Machine-learning estimates, not calculations

We ran ML-estimated r2SCAN+rVV10 on Fd-3m LaRh2(110) on Fm-3m Na2O(110) (remark: this method failed a lab check: work of separation) and found that its work of separation is 1.7 J/m².

We ran ML-estimated r2SCAN+rVV10 on Ni (111) deposited on TaC (110) (remark: this method has passed no lab check, and failed one on pairs that react) and found that its work of separation is 4.6 J/m².

When Cmcm YSi(010) on P63/mcm Zr5Al3C(10-10) is calculated with ML-estimated r2SCAN+rVV10, the work of separation is 2 J/m².

We ran ML-estimated r2SCAN+rVV10 on BaNb7O9 (001) [P4/mmm]/LaSeF (10-14) [P6_3/mmc] (remark: this method failed a lab check: work of separation) and found that its work of separation is 1 J/m².

When Cu2CdGeS4 (010) [Pmn2_1]/LaNbO4 (110) [C2/c] is calculated with ML-estimated r2SCAN+rVV10, the work of separation is 0.6 J/m².

We ran ML-estimated r2SCAN+rVV10 on P3121 Te(10-10) on I4mm Pb2ZrTiO6(110) [perovskite (100)] and found that its work of separation is 0.4 J/m².

We ran ML-estimated r2SCAN+rVV10 on Nb3B2 (100) [P4/mbm]/ZnCl2 (010) [Pna2_1] (remark: this method failed a lab check: work of separation) and found that its work of separation is 1.9 J/m².

We ran ML-estimated r2SCAN+rVV10 on Y4C5 (100) [Pbam]/CoGa (110) [Pm-3m] and found that its work of separation is 1.7 J/m².

We ran ML-estimated r2SCAN+rVV10 on BiOF (001) [P4/nmm]/Ta3N5 (110) [Cmcm] and found that its work of separation is 0.9 J/m².

When AlTi4N3 (0001) [P6_3/mmc]/Pt2Si3 (0001) [P6_3/mmc] is calculated with ML-estimated r2SCAN+rVV10, the work of separation is 4.5 J/m².

We ran ML-estimated r2SCAN+rVV10 on Ta (110) [Im-3m]/AlInP2 (112) [P-4m2] [zincblende (110)] (remark: this method failed a lab check: work of separation) and found that its work of separation is 2.8 J/m².

We ran ML-estimated r2SCAN+rVV10 on LaGa2 (10-11) [P6/mmm]/Sn2S3 (001) [Pnma] (remark: this method failed a lab check: work of separation) and found that its work of separation is 1.3 J/m².